{"formula": "amorphous In55Sn34Ga11 oxide", "xc": "ML-DFT-r2SCAN", "remark": "a learned potential made the glass", "static k value": 15.3}
{"formula": "amorphous Ge19Sb9Te49Se23", "xc": "ML-DFT-r2SCAN", "remark": "a learned potential made the glass", "static k value": 22.3}